# Neural-network predictions for materials that may not exist (not first-principles results)

compound; method; remark; work of separation W_sep [J/m2]
CuZn(110)/NbSi2(11−21) (C40 structure); ML-r2SCAN+rVV10; this method failed a lab check; 2.82
Pt(001)/B-ended AlB2(10−14) (aluminium diboride structure); ML-r2SCAN+rVV10; this method failed a lab check; 4.50
Tl(0001)/NbC(110) (rock salt structure); ML-r2SCAN+rVV10; this method failed a lab check; 1.88
Ce(001)/C-ended WC(0001) (tungsten carbide structure); ML-r2SCAN+rVV10; this method failed a lab check; 5.73
Rh(001) on Pd2Si(0001) (Fe2P structure); ML-r2SCAN+rVV10; this method failed a lab check; 3.95
Pd(001)/Ni2Si(100) (Co2Si structure); ML-r2SCAN+rVV10; this method failed a lab check; 3.82
Au(111)/Y2Si2O7(111) (thortveitite structure); ML-r2SCAN+rVV10; this method failed a lab check; 0.64
Ni(001)/MoO2(010) (tugarinovite structure); ML-r2SCAN+rVV10; this method failed a lab check; 2.27